Estimates for ideal, clean interfaces

P4/nmm ZrSiS(001) on P212121 ZnO2H2(101) was studied in ML-estimated r2SCAN+rVV10 (remark: this method failed a lab check: work of separation), where its work of separation per unit area equals 0.55 J/m².